Estimated by a model fitted to DFT

formula & method & remark & interfacial work of separation [J/m^2] \\
\hline
Sr(001)/NaTaO₃(010) (orthorhombic perovskite type) interface & ML-r2SCAN+rVV10 & this method failed a lab check: a work of adhesion's change between two substrates & 1 \\
tetragonal FePd(101)/tetragonal Ba₂ZrO₄(110) & ML-r2SCAN+rVV10 & this method failed a lab check: work of separation & 1.2 \\
cubic YPd₃(110)/tetragonal AgAlSe₂(101) & ML-r2SCAN+rVV10 & this method failed a lab check: work of separation & 1.7 \\
rock-salt NiO(100)/B1 LiF(100) & ML-r2SCAN+rVV10 & - & 1.6 \\
NaCl-type TbAs(100)/cubic ScAl₃(111) & ML-r2SCAN+rVV10 & - & 1.5 \\
cubic FeCo(110)/hexagonal InGaO₃(112̄0) & ML-r2SCAN+rVV10 & this method failed a lab check: work of separation & 2 \\
α-Ta(111)/β-Ta₂N(0001) & ML-r2SCAN+rVV10 & - & 4.8 \\
cubic BaZrO₃(100)/cubic ZnSe(110) & ML-r2SCAN+rVV10 & - & 0.6 \\
TiSi₂(111) [Fddd]/fluorite-type PtIn₂(110) & ML-r2SCAN+rVV10 & - & 1.9 \\
CoAl(110) on RhSi(110) (FeSi structure) & ML-r2SCAN+rVV10 & this method has passed no lab check, and failed one on pairs that react & 3.3 \\
B2 NdCd(100)/cubic C(100) & ML-r2SCAN+rVV10 & this method failed a lab check: work of separation & 4.5 \\
cubic YSe(100)/hexagonal Mg(101̄0) & ML-r2SCAN+rVV10 & - & 0.8 \\
hexagonal HfB₂(101̄1)/trigonal SnS₂(0001) & ML-r2SCAN+rVV10 & this method failed a lab check: work of separation & 2.4 \\
P4/mmm NbRu(101) on I4/mmm Rb2HgO2(001) & ML-r2SCAN+rVV10 & this method failed a lab check: work of separation & 0.4 \\
P21/c As2Se3(010) on I-42d AgInSe2(110) & ML-r2SCAN+rVV10 & - & 0.3 \\
tetragonal SrNb₄O₆(001)/cubic HfO₂(111) & ML-r2SCAN+rVV10 & this method failed a lab check: work of separation & 1.4 \\
Pa-3 PdSb2(111) on Pm-3m ScRh3(111) & ML-r2SCAN+rVV10 & - & 2.9 \\
cubic K₂O(110)/cubic CaF₂(110) & ML-r2SCAN+rVV10 & - & 0.9 \\
cubic Li₂Se(110)/tetragonal CuInSe₂(110) & ML-r2SCAN+rVV10 & - & 1 \\
cubic antiperovskite Ca₃PN(100)/cubic CaTe(100) & ML-r2SCAN+rVV10 & - & 1 \\
hexagonal YB₂(112̄0)/cubic SrPd₂(111) & ML-r2SCAN+rVV10 & - & 2.2 \\
TiN(001)/Ga₂O₃(112̄0) (corundum structure) interface & ML-r2SCAN+rVV10 & this method failed a lab check: a work of adhesion's change between two substrates & 1.6 \\
face-centered cubic Ag(100)/tetragonal SrGa₄(103) & ML-r2SCAN+rVV10 & - & 1.6 \\
tetragonal CoPt(001)/tetragonal MnIr(101) & ML-r2SCAN+rVV10 & - & 4.6 \\
Ag(111) on HfSi2(101) (C49 structure) & ML-r2SCAN+rVV10 & this method has passed no lab check, and failed one on pairs that react & 2 \\
cubic ZrO₂(111)/tetragonal RbN₃(100) & ML-r2SCAN+rVV10 & - & 0.6 \\
hexagonal Hf(0001)/orthorhombic Sr₃Sn₂O₇(100) & ML-r2SCAN+rVV10 & this method failed a lab check: work of separation & 1.6 \\
Pb(001)/ScPO₄(100) (zircon type) interface & ML-r2SCAN+rVV10 & this method failed a lab check: a work of adhesion's change between two substrates & 0.4 \\
hexagonal WC(101̄1)/orthorhombic BaSiN₂(010) & ML-r2SCAN+rVV10 & this method failed a lab check: work of separation & 1.3 \\
tetragonal MoO₂(100)/face-centered cubic Rh(111) & ML-r2SCAN+rVV10 & - & 1.9 \\
Rh(111)/Ta₂C(0001) (anti-CdI2 type) interface & ML-r2SCAN+rVV10 & this method has passed no lab check, and failed one on pairs that react & 6.4 \\
P-3m1 Ta2C(0001) on P63mc ZnO(0001)A & ML-r2SCAN+rVV10 & this method failed a lab check: work of separation & 4.3 \\